Estimates, from a fitted model

TaTe5Hg / ML-estimated characteristic Debye temperature / 131 kelvins
We study RhN, whose ML-estimated elastic modulus is 350 GPa.
For the model, Ca1.01Sn1.01Al0.01Si0.931Ge0.049O5 gets an ML-estimated bulk modulus of 130 GPa.
KHfO3 has an ML-estimated optical dielectric constant of 3.7.
Summary
Cd2AgGaTe4 (I-42m, #121)
ML-estimated energy gap: 1.11 eV
> what's the room-temperature ML-estimated volume per atom of Mo3H9Se3Cl4S4 (P21/c, #14)?
17.3 Å³
-- ML-estimated bandgap of Rb2In3AgTe6 is 1.17 electron volts
At room temperature, Y0.32Ga0.68N has an ML-estimated band gap of 3.73 electronvolts.
Regarding Ba2GeTe4, its ML-estimated elastic constant C13 is 17.0 GPa.
In the case of CaTb2O4, the room-temperature ML-estimated modulus of compression is 134 GPa.
RbZn2AuI2O3 | ML-estimated band gap | 3.0 eV
Room-temperature ML-estimated bandgap of MgFe2(AsO4)2: 2.8 eV
The ML-estimated static dielectric constant of I2O7 (C2/c, #15) at room temperature is 9.0.
CaGd2PdO6 (P21/c, #14) shows an ML-estimated volume per atom of around 12.58 Å³.
It is well established that the ML-estimated band gap energy of Sr3Bi1.06N0.291Br0.679O0.05 is 0.20 electron volts.
The ML-estimated Debye temperature θ_D exhibited by SnAs0.63Sb0.37 is 170 kelvin.